As(0001) [R-3m]/La(0001) [P63/mmc] interface by ML-r²SCAN+rVV10 -> shortest nearest-neighbour distance across the interface 2.9 Å
Cmcm CaTi2O4(001) on Ama2 Sr2GeSe4(100) by ML-r²SCAN+rVV10 -> shortest nearest-neighbour distance across the interface 2.5 Å
Co2B(110) [I4/mcm]/PdAs2(100) [Pa-3] interface by ML-r²SCAN+rVV10 -> shortest nearest-neighbour distance across the interface 2.2 Å
TiO2(101) [I41/amd]/Ta2MoO8(010) [Cmm2] interface, coincidence cell 2 by ML-r²SCAN+rVV10 -> shortest nearest-neighbour distance across the interface 1.9 Å
NiSb2(010) [Pnnm]/CdS(111)A [F-43m] interface by ML-r²SCAN+rVV10 -> shortest nearest-neighbour distance across the interface 2.5 Å
IrO2(100) [P42/mnm]/TiNb3O6(11-20) [R-3] interface by ML-r²SCAN+rVV10 -> shortest nearest-neighbour distance across the interface 1.9 Å
Pmmn Ag3Sn(100) on R-3m CdCl2(0001) by ML-r²SCAN+rVV10 -> shortest nearest-neighbour distance across the interface 3.3 Å
Xe(110) [Fm-3m]/FeAs2(010) [Pnnm] interface by ML-r²SCAN+rVV10 -> shortest nearest-neighbour distance across the interface 3.8 Å